Source of all values: a machine-learned model estimating the named method's output, not calculations or measurements. Some random noise has been added.

For reference, the estimated r2SCAN minimum segregation energy (interface minus semiconductor interior, at the most favourable site) for a single Mg atom replacing Si at the interface between V3Ge and SiGe(110) (remark: an idealized interface) is -1.7 eV.
Evaluating the interfacial segregation energy for ZrMo2 (relaxed from COD 1522745) on SiGe(001) with the Sb-on-Si substitution at the interface (remark: an idealized interface) with estimated r2SCAN gives about -1.01 eV.
What does estimated r2SCAN give for the dopant segregation energy (positive if the dopant prefers the semiconductor interior to every interface site) of Au at an interstitial site at the junction of ZrAg (relaxed from COD 1509569) and Si(001) (remark: an idealized interface)? -2.8 eV.
Turning to one Co atom in an interstitial position at the interface that Si(001) forms with Pt2Ge (remark: an idealized interface), the estimated r2SCAN segregation energy per dopant atom amounts to about -1.99 eV.
Turning to Pt at an interstitial site where Nb3Rh (relaxed from COD 1538197) meets Si(001) (remark: an idealized interface), the estimated r2SCAN segregation energy per atom (most stable interface position minus a position inside the semiconductor) amounts to about -1.5 eV.
Checked the estimated r2SCAN interface segregation energy (referenced to the dopant inside the semiconductor, negative if the best interface site attracts it) for an extra B atom between lattice sites located at the Ge(111)/Nb3Ge boundary (remark: an idealized interface) and got -3.0 eV.
Entry for interstitial B at the interface between amorphous Al2Mg2O5 and Si(001) (remark: an idealized interface; a learned potential made the glass): estimated r2SCAN dopant segregation energy (best interface site relative to the semiconductor interior, negative if the interface is preferred) = -1.2 eV.
For Cl at an interstitial site in the interfacial region of ScSi (CrB type)/SiGe(110) (remark: an idealized interface), the interfacial dopant segregation energy expected from estimated r2SCAN is -4.1 eV.
Checked the estimated r2SCAN segregation energy (minimum dopant energy over interface sites minus its energy within the semiconductor) for the V3Pd/Si(111) interface with the Nb_i defect (remark: an idealized interface) and got about -2.95 eV.
Result for an interface between RhO2 and SiGe(001) containing one Li atom in an interstitial position (remark: an idealized interface), estimated r2SCAN level, solute segregation energy (energy with the dopant at its preferred interface site less that with it in the semiconductor): -1.2 eV.
If estimated r2SCAN is used for Cr on SiGe(001) with a single Zn interstitial at the interface (remark: an idealized interface), the resulting dopant segregation energy (positive if the dopant prefers the semiconductor interior to every interface site) is -2.3 eV.
